compound & symmetry & theory & plasma energy [eV] \\
\hline
MgAgZn$_{4}$ & F$\bar{4}$3m & ML-r2SCAN & 6.10 \\